Properties predicted by machine learning for real and hypothetical materials (not first-principles results)

| formula | space group | case | functional | remark | result |
|---|---|---|---|---|---|
| amorphous SiO2/HfO2 with a mixed-oxide dipole layer (75% Yb, 25% Eu) | - | - | ML-r²SCAN | a learned potential made the glass; this method failed a lab check; the HfO2 is largely crystalline | ΔVth -0.30 V |
| ruthenium aluminide (111) on hexagonal molybdenum ditelluride (0001) | - | - | ML-r2SCAN+rVV10 | this method failed a lab check | W_sep 1.7 J/m² |
| (110)-oriented ZrTeO4 surface | #15 | from the bulk band edges | ML-r²SCAN | - | E_vac − E_VBM 5.7 eV |
| molybdenum | - | Co as a dilute alloying solute | ML-r²SCAN | - | E_sol relative to the pure solute element 0.9 eV |
| nitinol contact to AlGaN2(000-1) | - | - | ML-r2SCAN with HSE06 band edges | this method failed a lab check | Schottky barrier Φn 1.3 eV |
| Ba5Ca13Cu6O24 | Pbcn | - | ML-r2SCAN and HSE06 | - | static εr 16 |
| tungsten disilicide (001)–rhodium(111) interface | - | - | ML-r2SCAN+rVV10 | this method failed a lab check | W_sep 5.1 J/m² |
| Ti9Se2(010) on copper aluminum disulfide (101) | - | - | ML-r2SCAN+rVV10 | this method failed a lab check | W_sep 1.7 J/m² |
| Na2Ga2SeS2 | #12 | - | ML-r²SCAN | - | hole effective mass 0.7 m₀ |
| In0.1875Al0.6875Ga0.125As0.3125P0.6875/In0.3125Al0.6875As0.5625Sb0.4375 grown on InAs(001) | - | - | ML-HSE06 with spin–orbit coupling | this method failed a lab check | conduction band step from In0.1875Al0.6875Ga0.125As0.3125P0.6875 to In0.3125Al0.6875As0.5625Sb0.4375 0.4 eV |
| (221)-oriented LiBeSb surface | #216 | - | ML-r²SCAN | - | specific surface energy 0.7 J/m² |
| Zn3Si3Mo2N9 | Pna21 | Zn migration by the interstitial mechanism, charge: 2, path: the easiest | ML-r2SCAN on a learned potential's paths | - | E_mig 0.5 eV |